# Machine-learning estimates for known or invented materials

Calculations on the a-Hf0.6La0.4O1.8/SiGe interface with ML-r2SCAN with hybrid band edges (remark: a learned potential made the glass; this method failed a lab check) yield a CBO (insulator − the semiconductor) of 2.21 eV.
Calculations on Al(001) on Ta-ended Ta2N(10−11) (ε-Fe2N structure) with ML-r2SCAN+rVV10 (remark: this method failed a lab check) yield a work of separation of 3.95 J/m2.
Calculations on B3Mn7Se6 in P-6m2, no. 187 with ML-r2SCAN+rVV10, quasi-harmonic to first order yield a r2SCAN-calculated average linear thermal expansivity at T = 300 K of 12.3 10⁻⁶/K.
With ML-r2SCAN+D3, we obtain for amorphous Ge22Te78 (remark: a learned potential made the glass) a formation energy per atom of 0.08 eV per atom.
Calculations on the a-Si0.8La0.2O1.9/Si interface with ML-r2SCAN with hybrid band edges (remark: a learned potential made the glass; this method failed a lab check) yield a CBO (insulator − the semiconductor) of 2.67 eV.
With ML-HSE, we obtain for F12SrZn4 in Im-3, no. 204 an estimated E_g of 0.00 eV.
Calculations on amorphous Se71Sb13S12Te4 with ML-r2SCAN+D3 (remark: a learned potential made the glass) yield a formation energy per atom of 0.03 eV per atom.
Calculations on Al5Sc6 (015) in Immm, no. 71 with ML-r²SCAN yield a vacuum work function of 3.52 eV.
Calculations on CaO7Zr3 in Pnma, no. 62 with an ML model of an optimally tuned hybrid yield an estimated E_g of 5.84 eV.
Calculations on Co7GeTi4Zr4 in Pm-3, no. 200 with ML-r²SCAN yield a shear elastic modulus of 72 GPa.
Calculations on O7Pa2Ra2 in Fd-3m, no. 227 with ML-SCAN yield an estimated E_g of 2.57 eV.
Calculations on Sr2ZnBiN in P4/mmm with ML-r²SCAN yield a K_0 of 55 GPa.